Estimates from a network trained on simulations for possibly hypothetical materials (not first-principles results):

BaCa3SnSi in R-3m, (0001) surface | an ML model of the study of adsorption in HSE06+D4 (starting from r²SCAN+rVV10's structures) | H adsorption energy (HSE06+D4) 0.07 eV
In3Pt2Cu in Pnma, (101) surface | ML-r2SCAN meta-GGA | work function 4.24 eV
Ag₂S₂SiTe in No. 44 | ML-r2SCAN meta-GGA | isotropic average of the lattice thermal conductivity tensor at 300 K without isotopic disorder (phonon Boltzmann equation, r2SCAN meta-GGA) 0.57 W m-1 K-1
Mg5SeTe4 in I4/mmm | ML-HSE06 hybrid DFT | estimated bandgap energy 1.53 eV
NaTa0.75Sb0.25O3/KTa0.75Nb0.25O3 on Ba0.5Pb0.5TiO3(001) | an ML model of a dielectric-dependent hybrid with spin–orbit coupling (remark: this method failed a lab check) | conduction band offset of the second layer with respect to the first layer -0.75 eV
P-62m CaAgP(10-10) on P63/mmc WSe2(0001) | ML-r²SCAN+rVV10 with HSE06 band edges | valence band offset of the film with respect to the substrate 1.37 eV
CoPt3Se4 in P42/m | ML-r2SCAN meta-GGA | E_form -0.33 eV per atom
BaMg2O3 in Immm | ML-HSE06 hybrid DFT | high-frequency relative permittivity 3.38
BaAuF5 in Amm2 | ML-r²SCAN+U (remark: without LO-TO splitting) | ω_max(Γ) 589 cm⁻¹
I4/mmm SnF4(001) on P21/c K2SiS3(001) | ML-r²SCAN+rVV10 with HSE06 band edges | valence band offset of the film with respect to the substrate -5.05 eV
Bi (0001)/Hf-terminated orthorhombic perovskite-type SrHfO₃ (010) | ML-r²SCAN+rVV10 with HSE06 band edges | Schottky barrier height for electrons 3.12 eV
CO₅Sc₂ in No. 63, temperature: 300 | ML-r2SCAN meta-GGA | isotropic average of the lattice thermal conductivity tensor at 300 K without isotopic disorder (phonon Boltzmann equation, r2SCAN meta-GGA) 5.1 W m-1 K-1
CdFeSe₂ in No. 8 | ML-r²SCAN+rVV10 | E_form -0.50 eV per atom
amorphous Hf78Ba22 oxynitride with 20% N | ML-r²SCAN+rVV10 (remark: a learned potential made the glass) | tensile modulus 107 GPa
Co₁₁Ga₆Ge₃Pt₄Ti₃(100) slab in No. 107 | ML-RPBE | hydrogen adsorption energy calculated with the RPBE functional -0.56 eV
Mo (110)/calcite-type MgCO₃ (101̄4) | ML-r²SCAN+rVV10 (remark: this method failed a lab check) | interfacial cleavage energy 0.75 J/m²
Si₃Sr₂Zn₆ in No. 189, Zn–Sr antisite pair, charge: 0 | ML-r2SCAN meta-GGA | site-exchange energy for two neighboring atoms 2.99 eV
In0.25Al0.75As0.4375P0.5625/In0.1875Al0.8125As0.4375Sb0.5625 on GaAs(001) | ML-HSE06 with spin–orbit coupling (remark: this method failed a lab check) | conduction band offset of the second layer with respect to the first layer -0.03 eV
Al₀.₄₃₇₅Ga₀.₅₆₂₅As₀.₄₃₇₅Sb₀.₅₆₂₅/In₀.₅Ga₀.₅As₀.₁₈₇₅P₀.₈₁₂₅ heterostructure grown on InP(001) | ML-HSE06 with spin–orbit coupling (remark: this method failed a lab check) | conduction band offset of the second layer with respect to the first layer -0.52 eV
Ca3Ni5O8 in R-3m | ML-r²SCAN+U | bulk elastic modulus 166 GPa
film of tetragonal TiAlN₂ (001) [rock salt (100)] on tetragonal AlInP₂ (001) [zincblende (100)] | ML-r²SCAN+rVV10 with HSE06 band edges (remark: this method failed a lab check) | Schottky barrier height for electrons 0.73 eV
β-Al₀.₅Ga₁.₅O₃/β-Al₀.₂₅In₀.₂₅Ga₁.₅O₃ heterostructure grown on β-Al₀.₂₅In₀.₅Ga₁.₂₅O₃(010) | an ML model of a dielectric-dependent hybrid with spin–orbit coupling (remark: this method failed a lab check) | valence band offset of the first layer with respect to the second layer 0.08 eV
CsRb3Br4 in Cmmm | ML-r²SCAN+rVV10 | estimated bandgap energy 4.85 eV
LaAl₀.₅Lu₀.₅O₃/LaScO₃ heterostructure grown on GdScO₃(001) | an ML model of a dielectric-dependent hybrid with spin–orbit coupling (remark: this method failed a lab check) | valence band offset of the first layer with respect to the second layer 0.21 eV
Ir (111)/scheelite-type LiYF₄ (101) | ML-r²SCAN+rVV10 with HSE06 band edges | Schottky barrier height for electrons 5.00 eV
AsK₂Te₂ in No. 62, interstitial arsenic, under the most favorable growth conditions for the defect | ML-r²SCAN with HSE06 band edges (remark: further charges may be stable) | midgap formation energy 1.23 eV
IrO₄Ru in No. 65, Ir–Ru antisite pair, charge: 0 | ML-r2SCAN meta-GGA | site-exchange energy for two neighboring atoms 0.05 eV
As₂FeO₄ in No. 63 | ML-HSE06 hybrid DFT | high-frequency relative permittivity 4.70
YRu on an a-ZrO₂ substrate | ML-r2SCAN meta-GGA (remark: a learned potential made the glass; this method failed a lab check) | metal gate effective work function 3.57 eV
tetragonal TiAl (110) on top of cubic CaS (100) | ML-r²SCAN+rVV10 (remark: this method failed a lab check) | work of separation (WoS) 0.90 J/m²
In₀.₂₅Al₀.₇₅As₀.₄₃₇₅P₀.₅₆₂₅/In₀.₃₁₂₅Ga₀.₆₈₇₅P heterostructure grown on GaP(110) | ML-HSE06 with spin–orbit coupling (remark: this method failed a lab check) | valence band offset of the first layer with respect to the second layer -0.11 eV
Al (001)/sinoite-type Si₂N₂O (010) | ML-r²SCAN+rVV10 with HSE06 band edges | Schottky barrier height for electrons 3.77 eV